1. Al8CrIn4Fe3O24 [No. 2], T/K = 300: ML-r2SCAN+U frequency ω at which the normalized cumulative κ_L reaches 50% 70.2 cm-1
2. Mg2CaCu2CdO6 [P4/mmm], at 300 K: ML-r²SCAN frequency ω at which the normalized cumulative κ_L reaches 50% 89.4 cm-1